# Values estimated by a neural network

B2MoO5 (Pnnm) | ML-DFT-r2SCAN | estimated direct gap Eg^dir: 0.90 eV